Surrogate-model predictions for real and hypothetical materials.

Crystal	Space group	System	Method	Heat of solution from its element [eV]
bcc Ta	-	dilute solid solution of strontium	ML-r²SCAN	4.22
Al	Cmce	dilute solid solution of gallium	ML-r2SCAN+rVV10	0.21